Y2MnAl3 in R-3m; ML-r²SCAN; reflectance at 650 nm 56.9 %
K<sub>6</sub>Na<sub>6</sub>Be<sub>3</sub>In<sub>4</sub>As<sub>2</sub>P<sub>8</sub> in #2; ML-r2SCAN+rVV10 and r2SCAN; highest infrared intensity among the vibrational modes 1339 km/mol
ScZrIn in #194; ML-r²SCAN; mean sound velocity v<sub>m</sub> 3.10 km s⁻¹
Ca<sub>5</sub>La<sub>4</sub>Y<sub>6</sub>Si<sub>10</sub> in #160; ML-r²SCAN; elastic stiffness C44 33.1 GPa